These calculated values have been blurred a little, so none is exact.

At the approximate r²SCAN+rVV10 with HSE06 band edges level, the hole barrier from the lower sheet into the upper for monolayer In2Se3-tet stacked on monolayer tungsten diselenide (remark: this method failed a lab check: barrier for holes) is about 0.6 eV.
The value we adopt for the approximate r²SCAN with HSE06 band edges electron barrier of the indium bismuthide–germanium(110) interface (remark: this method failed its lab check) is 1.1 eV.
Property: migration barrier (within the (0 0 1) plane); system: diffusion of interstitial Ag in corundum aluminum oxide (1+ charge state); approximate r²SCAN value: about 1.3 eV.
For a system consisting of P212121 Rb2S5(001) on P42/mnm SnO2(110), the approximate r²SCAN+rVV10 with HSE06 band edges conduction offset (film less substrate) is about 0.3 eV.
For reference, the approximate r²SCAN+rVV10 with HSE06 band edges conduction offset (film less substrate) for Cmcm AgCuS(110) on I-42d CuInS2(110) is about 0.90 eV.
According to approximate r²SCAN+rVV10 with HSE06 band edges, the electron barrier from the lower sheet into the upper for monolayer WTeSe stacked on monolayer MoxW1−xS2 (x = 0.5) equals -0.1 eV.
The predicted binding energy (positive if they attract) (Al_Hf(-1) + Sr_Hf(-2) → Al_Hf–Sr_Hf(-3)) for the (Al_Hf–Sr_Hf) defect complex in ordered Hf0.5Zr0.5O2 (Pc, an ordered alloy), using approximate r²SCAN, is about -0.29 eV.
If you need the unrelaxed work of separation for W3Nb on an a-ZrO2 substrate (remark: a learned potential made the glass), approximate r²SCAN gives 3.10 J/m².
Approximate HSE06 with spin–orbit coupling segregation energy from the bulk for Ga for Si in plane 2 (site 2, with 2 Ge and 2 Si as neighbours) at a contact of amorphous Ti0.50(Si,Ge)0.50 on Si0.5Ge0.5, sample 3: about -0.58 eV.
Q: What is the approximate r²SCAN metastable transition level above valence band (-1/-2) for the (N_O–H_i) defect complex in ferroelectric orthorhombic hafnia? A: 2.61 eV.
Approximate HSE06 puts the metastable transition level below conduction band (+1/0) for N on O's site next to a vacancy of O in rutile GeO2 (P42/mnm) at about 0.37 eV.
Result for the (Al_In–C_O) defect complex in bixbyite indium(III) oxide (Ia-3) (remark: Al_In–C_O(+6) may not be converged), approximate PBE0 level, transition level above valence band (+6/+4): 1.7 eV.
In the case of As replacing N at the interface between Al0.25Ga0.75N and the GaN(0001) substrate (2.85×10¹⁴ per cm²), the energy relative to the main interface site (in place of N, in the interior of GaN) from approximate HSE06 is about 0.02 eV.
Approximate r²SCAN | interfacial Ge occupying Al or In lattice sites in the In0.5Al0.5As/InP(001) heterostructure (0.72×10¹⁴ per cm²) | segregation energy (from the interior of InP) | -0.12 eV
Note on the (F_O–H_i) defect complex in hafnia (Pca21): binding energy (positive if they attract) (between neutral defects) with approximate HSE06 is 3.61 eV.
If approximate r²SCAN+rVV10 is used for aluminum(100)/1L-SnSe2 (remark: the sheet didn't stay whole), the resulting unrelaxed work of separation is 5.2 J/m².
The approximate HSE06 data give the binding energy (positive if they attract) (between neutral defects) for the (Cu_Zn–N_O) defect complex in zinc(II) oxide as 0.30 eV.
At the approximate PBE0 level, the transition level above valence band (+1/-1) for the (N_O–Si_Hf) defect complex in ferroelectric orthorhombic hafnia is about 2.9 eV.
